These calculated values have been blurred a little, so none is exact.

Note on the F–Ga complex ($\mathrm{F_{i}}$–$\mathrm{Ga_{Zr}}$) in monoclinic ZrO$_2$ (P2$_1$/c): metastable ε(-/0) − E$_v$ with approximate r2SCAN is about 0.9 eV.
The approximate r2SCAN number for the metastable ε(6+/7+) − E$_v$ of the S–N complex ($\mathrm{S_{O}}$–$\mathrm{N_{O}}$) in m-HfO$_2$ (remark: N_O–S_O(+7) has rearranged away from the named sites; N_O–S_O(+7) may not be converged; a level of N_O–S_O may be missing) is 1.35 eV.
Method: approximate HSE06; property: metastable ε(-/0) − E$_v$; structure: the O–Cl complex ($\mathrm{O_{i}}$–$\mathrm{Cl_{O}}$) in alpha-Al$_2$O$_3$; value: 3.54 eV.
The approximate HSE06 data give the metastable ε(5+/6+) − E$_v$ for the Li–C complex ($\mathrm{Li_{i}}$–$\mathrm{C_{O}}$) in monoclinic HfO$_2$ (P2$_1$/c) (remark: C_O–Li_i(+5) may not be converged) as 1.1 eV.
Modelling the vacancy–N complex ($\mathrm{V_{O}}$–$\mathrm{N_{O}}$) in A-type La$_2$O$_3$ (remark: N_O–v_O(+6) has rearranged away from the named sites; N_O–v_O(+6) may not be converged; a level of N_O–v_O may be missing) with approximate HSE06, one finds that the metastable ε(5+/6+) − E$_v$ is 1.3 eV.
Checked the approximate HSE06 metastable ε(2+/3+) − E$_v$ for an As vacancy ($\mathrm{V_{As}}$) in AlAs and got about 0.4 eV.
Note on F incorporated on the O sublattice ($\mathrm{F_{O}}$) in cubic Y$_2$O$_3$ (Ia$\bar{3}$): metastable ε(-/0) − E$_v$ with approximate HSE06 is about 5.09 eV.
Going by approximate HSE06, the metastable ε(0/+) − E$_v$ for the P–P complex ($\mathrm{P_{Ge}}$–$\mathrm{P_{Ge}}$) in hexagonal GeO$_2$ (remark: the host may rearrange around P_Ge–P_Ge(0)) should be 3.39 eV.
At the approximate r2SCAN level, the metastable ε(2-/-) − E$_v$ for Al on La's site next to interstitial O in hexagonal La2O3 (P-3m1) is 0.6 eV.
For the metastable ε(0/+) − E$_v$ of the vacancy–In complex ($\mathrm{V_{Se}}$–$\mathrm{In_{Zn}}$) in ZnSe, approximate HSE06 yields about 2.13 eV.
